# Approximate values from a learned model for materials that may not exist

With ML-DFT (r2SCAN), we obtain for BaSrIr (space group F4̄3m) a shear elastic modulus of 11.8 GPa. With ML-DFT (r2SCAN), we obtain for Th₂Sb₂O₉ (space group C222₁) a r2SCAN electronic dielectric constant of 4.16. Calculations on the (110) surface of Li₂YAlHf₂Se₈ (space group P222₁) with ML-DFT (r2SCAN) yield a surface energy γ of 0.45 J/m2. Calculations on the junction between lead metastannate and Ba₀.₅Pb₀.₅Zr₀.₇₅Hf₀.₂₅O₃, pseudomorphic on SrZr₀.₂₅Ti₀.₇₅O₃(001) with an ML model of a dielectric-dependent hybrid + spin-orbit coupling (remark: this method failed a lab check) yield a valence band offset Ev(PbSnO₃) − Ev(Ba₀.₅Pb₀.₅Zr₀.₇₅Hf₀.₂₅O₃) of -0.08 eV. Calculations on a vacant Cu site (Vac_Cu) in Ba₄Cu₂O₇ (space group P2₁/c) with ML-r2SCAN with HSE06 band edges (remark: further charges may be stable) yield a (+/0) defect level above the top of the valence band of 0.90 eV. With ML-DFT (r2SCAN), we obtain for the (0001) surface of CaHfRuO₆ (space group P3̄1c) a workfunction of 6.52 eV. Calculations on the cobalt monosilicide (110)/ruthenium aluminide (110) interface with ML-r2SCAN+rVV10 (remark: this method failed a lab check) yield an ideal work of separation (W_sep) of 3.78 J/m2. With ML-r2SCAN+rVV10, we obtain for a pair of Bi_Hf and Hf_Bi antisite defects in HfBi (space group Pmmn) (charge: 0) a site-exchange energy for two neighboring atoms of 2.55 eV. Calculations on ordered Hf₁.₅Zr₀.₅Au (space group R3̄m) with ML-DFT (r2SCAN) yield a shear elastic modulus of 53 GPa. With an ML model of the study of a defect (r2SCAN+rVV10, against HSE06's band edges), we obtain for interstitial Zn (Znᵢ) in Fr₂SnAs₂ (space group Ibam) (remark: further charges may be stable) an E_form (mid-gap Fermi level, growth conditions favoring the defect) of 1.52 eV. Calculations on a-Si₀.₃₁Sb₀.₂Te₀.₁₁Se₀.₃₈ with an ML model of a learned potential yield a mass density ρm of 4.09 g/cm3. Calculations on amorphous Ti40As33La27 oxide with an ML model of a learned potential yield a mass density ρm of 4.78 g/cm3. With ML-GW (G0W0 from r2SCAN), we obtain for Be₂Si₅N₈ (space group Cc) an estimated energy band gap of 6.79 eV. Calculations on the (102) surface of CuPrPb (space group Pnma) with ML-DFT (r2SCAN) yield a surface energy γ of 0.96 J/m2. With ML-r2SCAN+rVV10, we obtain for In₃NbS₆ (space group Imm2) a mh* of 2.56 m0. With ML-r2SCAN+rVV10 with HSE06 band edges, we obtain for the tetragonal bismuth oxyselenide (112)/orthorhombic Gd₃NbO₇(111) interface (remark: 4f levels left out) a valence band offset Ev(Bi₂O₂Se) − Ev(Gd₃NbO₇) of 1.49 eV. Calculations on SrNi₆Ga (space group R3̄m) with ML-DFT (r2SCAN) yield a shear elastic modulus of 57 GPa. With ML-DFT (r2SCAN), we obtain for amorphous Ga49Ge26W25 oxide (remark: a learned potential made the glass) a static dielectric constant of 8.6. Calculations on amorphous silicon tantalum scandium oxynitride (Ta/(Si+Ta+Sc) = 0.28, Sc/(Si+Ta+Sc) = 0.05, N/(N+O) = 0.3) with ML-DFT (r2SCAN) (remark: a learned potential made the glass) yield an estimated Eg (with band tails) of 2.55 eV. With ML-DFT (r2SCAN), we obtain for a dilute Zr dopant in Ru (space group P6₃/mmc) a solution energy E_sol (elemental solute reference) of -0.27 eV. Calculations on Mg and Zn on each other's sites in Ca2MgZn3Si4Sn2O18 (space group P-6m2) (charge: 0) with ML-r2SCAN+U yield a site-exchange energy for two neighboring atoms of 0.01 eV. Calculations on Sc₃AsO₆ (space group Pbca) with ML-r2SCAN+rVV10 yield a conduction-band effective mass of 1.80 m0. Calculations on Cs₆YAg₂Au₃S₇ (space group R3̄) with ML-DFT (r2SCAN) yield a shear elastic modulus of 9.1 GPa. With ML-DFT (r2SCAN), we obtain for MnAlO2 (space group P-4m2) a compression modulus of 124 GPa.